Rough figures, taken from calculations and perturbed at random

Formula	Case	Theory	Remark	E_bind for (Sr_Hf–Ta_Hf) (q = -7) from Sr_Hf (q = -2) + Ta_Hf (q = -5) (positive means attraction) [eV]
ferroelectric orthorhombic HfO₂	Ta–Sr complex (TaHf–SrHf)	approximate HSE	Sr_Hf–Ta_Hf(-7) may not be converged; some electrons of Sr_Hf–Ta_Hf(-7) may be the host's own; some electrons of Ta_Hf(-5) may be the host's own; Ta_Hf(-5) may not be converged	-1.18